Be₂ZnS₃ (space group Cmc2₁, no. 36)
functional: ML-r²SCAN
G: 55 GPa

In₀.₀₆₂₅Al₀.₀₆₂₅Ga₀.₈₇₅N/Zn₀.₆₂₅Mg₀.₃₇₅O heterojunction, (0001) orientation, at the in-plane lattice constant of GaN
functional: ML-HSE06 with spin–orbit coupling
remark: this method failed a lab check
E_v(In₀.₀₆₂₅Al₀.₀₆₂₅Ga₀.₈₇₅N) - E_v(Mg₀.₃₇₅Zn₀.₆₂₅O): 0.29 eV

Cs₆MgAl₂Re₃I₂₆ (space group C2/m, no. 12)
functional: ML-r²SCAN+rVV10
m_e*: 7.4 m0

Ce₃Ag₄Sn₄ (space group Immm, no. 71), (015)-oriented surface
functional: ML-RPBE
C adsorption energy (RPBE): 2.76 eV

h-BN monolayer/CoSi₂(111) interface
functional: ML-r²SCAN+rVV10
unrelaxed separation energy per unit area: 0.29 J m⁻²

Y₆As₂TeSe₃ (space group C2/m, no. 12)
functional: ML-r²SCAN+rVV10
formation energy from the elements: -1.94 eV/atom

Ra₂Pa₂O₇ (space group Fd-3m, no. 227)
functional: ML-r²SCAN
estimated band gap E_g: 2.57 eV

CuBS₂ (space group R-3m, no. 166), (01-12)-oriented surface
functional: ML-r²SCAN
ionization energy: 5.47 eV

Ni3Ag4 (space group C2/m), (31-1) surface
functional: ML-RPBE
γ_surf: 0.86 J m⁻²

Ca₅Ga₂As (space group I4/mcm, no. 140)
functional: ML-PBEsol
estimated band gap E_g: 0.00 eV

HfSe₂(0001) deposited on HfO₂(001) [Pbca], fit 2
functional: ML-r²SCAN+rVV10 with HSE06 band edges
E_v(HfSe₂) - E_v(HfO₂): 2.95 eV

h-BN monolayer/Cu₃Au(111) interface
functional: ML-r²SCAN+rVV10
unrelaxed separation energy per unit area: 0.41 J m⁻²